Rough figures, taken from calculations and perturbed at random.

The table lists the approximate DFT-HSE06 segregation energy (from the interior of Si0.5Ge0.5) for the Si0.5Ge0.5/Si(111) heterojunction with Be on an interfacial Ge or Si site (1.95×10¹⁴ atoms/cm²) (remark: the alloy is an ordered stand-in) as about 0.1 eV.
Modelling the Si0.5Ge0.5/Si(111) heterojunction with In on an interfacial Ge or Si site (1.95×10¹⁴ atoms/cm²) (remark: the alloy is an ordered stand-in) with approximate DFT-r2SCAN, one finds that the segregation energy (from the interior of Si) is -0.21 eV.
According to approximate DFT-r2SCAN, the segregation energy (from the interior of Si) for interfacial Cu_i in Si0.75Ge0.25/Si(110) (1.19×10¹⁴ atoms/cm²) (remark: the alloy is an ordered stand-in) equals 0.0 eV.
At the approximate DFT-r2SCAN level, the segregation energy (from the interior of Si) for the Ge/Si(110) heterojunction with Ga on an interfacial Ge or Si site (0.8×10¹⁴ atoms/cm²) is -0.4 eV.
For the segregation energy (from the interior of Si0.5Ge0.5) for interfacial O_i in Si0.5Ge0.5/Ge(001) (1.55×10¹⁴ atoms/cm²) (remark: the alloy is an ordered stand-in), the approximate DFT-r2SCAN value is about 0.0 eV.
